Estimates, from a fitted model

Columns: ML-estimated Poisson's ratio ν; ML-estimated volume per atom [Å^3]; ML-estimated bulk modulus K [gigapascals]
Cu1 H7 N9 O1 is 0.31 9.39 16.7
F5 Sb1 is 0.20 15.06 14.2
YMo2Ru10 is 0.32 14.96 252
BaLaNiO3 is 0.30 15.70 100
Mo4 N1 Ti2 V3 is 0.31 13.99 225
HfN₀.₀₇₇₄C₀.₈₈₉₆ is 0.17 12.63 246
As4 Ca1 K1 Os4 is 0.27 19.33 81
Mn2 O1 is 0.28 11.64 117
TiC₀.₆₈₂₅O₀.₂₂₇₅ is 0.20 10.42 239
Ti3MgC is 0.23 15.22 124
Ga2 Nd2 O7 Sr1 is 0.27 12.60 154
MgTi2 is 0.27 18.93 78
Ti₀.₉La₀.₁C₀.₁₄O₀.₇₇ is 0.26 11.66 190
In1 Ni5 Yb1 is 0.31 13.91 141
Ho0.5Gd1.5O3 is 0.30 15.45 137
S8 Sn1 Zr3 (space group Pbcn) is 0.26 22.5 46.2